A fitted model's guesses for materials that may not exist:

Calculations on Zr3Fe on Ge(110) with ML-r2SCAN with HSE06 band edges (remark: this method failed a lab check) yield an n-type SBH of 0.5 eV.

With ML-r2SCAN with HSE06 band edges, we obtain for the InAlAs2 (001)–V2Ga5 interface (remark: this method failed a lab check) an n-type SBH of 0.6 eV.

Calculations on Ta2AlC on GaN(10-10) with ML-r2SCAN with HSE06 band edges (remark: this method failed a lab check) yield an n-type SBH of 0.7 eV.

Calculations on the Ge (111)–ScNiGa2 interface with ML-r2SCAN with HSE06 band edges (remark: this method failed a lab check) yield an n-type SBH of 0.4 eV.

With ML-r2SCAN with HSE06 band edges, we obtain for GdB2 on H-terminated diamond(001) (remark: this method failed a lab check; 4f levels left out) an n-type SBH of 3.8 eV.

Calculations on the ZnO (000-1)–LaTe interface with ML-r2SCAN with HSE06 band edges (remark: this method failed a lab check) yield an n-type SBH of 0.3 eV.

With ML-r2SCAN with HSE06 band edges, we obtain for the GaSb (100)–TaPd2 interface (remark: this method failed a lab check) an n-type SBH of 0.4 eV.

Calculations on HfW2 on GaN(0001) with ML-r2SCAN with HSE06 band edges (remark: this method failed a lab check) yield an n-type SBH of 0.7 eV.

With ML-r2SCAN with HSE06 band edges, we obtain for the InAlAs2 (001)–V2AlC interface (remark: this method failed a lab check) an n-type SBH of 0.4 eV.

With ML-r2SCAN with HSE06 band edges, we obtain for the 6H-SiC (0001)–TiCu interface (remark: this method failed a lab check) an n-type SBH of 0.9 eV.

Calculations on the InAlAs2 (110)–Ti3Cu4 interface with ML-r2SCAN with HSE06 band edges (remark: this method failed a lab check) yield an n-type SBH of 0.4 eV.

With ML-r2SCAN with HSE06 band edges, we obtain for the Ga2AsSb (001)–ScPd interface (remark: this method failed a lab check) an n-type SBH of -0.1 eV.